Surrogate-model predictions

TmOI (001) covered by NiO (100) was studied in estimated r2SCAN+rVV10, where its work of separation per unit area equals 0.4 J m⁻².